Estimates, from a fitted model

# ML-estimated Debye temperature [K]; ML-estimated thermal conductivity [W/(m K)]; ML-estimated atomic volume [Å³]
ORh2Sc4, 315 4.72 16.69
Ge3K2MgSe8, 179 0.79 28.4
Ca2Fe4HgSe7, 212 1.06 22.4
Hf3Sb, 184 6.7 21.6
CoGe3Y, 337 18.3 17.54
LaSi13, 492 21.4 19.29
ErLi8Mn4, 303 8.3 18.21
AlCu2V, 364 22.6 13.08
Bi2MgNi2Zr, 272 2.69 19.77
CoCu2HoO7Sr2, 411 3.00 12.77
O4Zr5, 452 10.3 13.67
YAlNi2, 344 24.2 16.39
Cd0.74Zn0.26O, 348 5.3 12.49
Hf0.95Sc0.05, 240 20.1 22.6
AgSi3Y5, 330 3.15 23.1
Al9Rh3Y, 482 12.8 16.00
Bi1.7Pb0.3Pd, 152 14.2 24.6
Fe2Ni9S, 409 29.1 11.41
LaSc2, 230 9.6 28.8
NVCo2, 482 10.2 9.90
Fm-3m GaHfHg2, 182 26.3 19.15
Sr0.8Ca0.2Rh2, 251 17.3 18.88
H3InO3, 407 3.85 8.93
Mg2Pt3, 300 73 15.52